ML-r2SCAN+rVV10 predicts that Ce₂V₂HgMoO₁₂ (space group P2₁/c) has a predicted E_gap of 0.24 eV. ML-r2SCAN+U+rVV10 predicts that V₂(SO₄)₃ (vanadium(III) sulphate) (space group P2₁/c) has a shear modulus μ of 40.0 GPa. ML-HSE06 predicts that Te3As (space group Pmm2) has a predicted E_gap of 0.00 eV. ML-r2SCAN with HSE06's shift predicts that La₂O₃/Ta₂O₅-doped HfO₂ glass (15.3 mol% La₂O₃ and 7.4 mol% Ta₂O₅) (remark: a learned potential made the glass; this method failed a lab check) has a predicted Tauc-plot optical bandgap of 5.22 eV. an ML model of a learned potential gives Se₄₉Ga₃₃Sb₁₈ glass a density of 4.97 g/cc. ML-r2SCAN gives Ca3Mg2Pt3In (space group Amm2) a shear modulus μ of 30.0 GPa. ML-r2SCAN+rVV10 gives Pm-3m Ti3AlC(100) on I41/amd TiO2(112) (remark: this method failed a lab check) an interface separation energy of 2.38 J/m^2. ML-r2SCAN+rVV10 predicts that Gd₃Sn₃Te₂S (space group I4/mmm) has a plasma frequency ω_p of 3.99 eV.